1. Na6Pd5Cl2O7 (C2/m): ML-HSE06 ε∞ 4.21
2. LiAg5Cl6 (C2/m), interstitial Co: an ML model of the study of a defect (r²SCAN, against HSE06's band edges) (remark: further charges may be stable) defect formation energy E_f (EF at midgap, most favorable chemical potentials) 1.71 eV